Formula  Space group  Theory  Ionization potential (IP) [eV]
(201)-oriented orthorhombic TiZrO4 surface  Cmmm  ML-DFT (r2SCAN)  7.31